Neural-network predictions for known or invented materials

rhombohedral La2Ge5Ir2Ru3 (R-3m), (01-15)-oriented surface by an ML model of the study of adsorption in HSE06+D4 (starting from r2SCAN's structures) => OH adsorption energy (HSE06+D4) -1.10 eV
monoclinic In2AgY2 (P21/m), (221)-oriented surface by ML-RPBE => O adsorption energy (RPBE) -2.45 eV
Zn2TiON2 (P21), (001) surface by ML-r²SCAN => ΔE_ads(OOH) at the r²SCAN level 3.85 eV
orthorhombic Ir2La2O7 (Cmc21), (100)-oriented surface by ML-RPBE => N adsorption energy (RPBE) 1.58 eV
tetragonal InRuLa2C (P4/mmm), (100)-oriented surface by ML-RPBE => N adsorption energy (RPBE) -1.01 eV
orthorhombic ZnTi3O (Cmcm), (130)-oriented surface by ML-RPBE => O adsorption energy (RPBE) -2.80 eV
orthorhombic Al2SrTe2S2 (Cccm), (130)-oriented surface by an ML model of the study of adsorption in HSE06 (starting from r2SCAN's structures) => DFT-HSE06 adsorption energy of atomic oxygen 0.80 eV
trigonal Ga2SmSi2 (P-3m1), (01-11)-oriented surface by an ML model of the study of adsorption in HSE06 (starting from r2SCAN's structures) => E_ads of CH3 (HSE06) 0.29 eV
Hf2Sn (I4/mmm), (101) surface by ML-RPBE => O adsorption energy (RPBE) -2.91 eV
rhombohedral PtPd3Mg4 (R-3m), (10-14)-oriented surface by an ML model of the study of adsorption in HSE06 (starting from r2SCAN's structures) => DFT-HSE06 adsorption energy of atomic hydrogen -0.56 eV
tetragonal Zn5Ag2Cu (I4/mmm), (101)-oriented surface by ML-r²SCAN => ΔE_ads(H2O) at the r²SCAN level -0.31 eV
orthorhombic CoMnGe2 (Imm2), (011)-oriented surface by ML-RPBE => OH adsorption energy (RPBE) -0.13 eV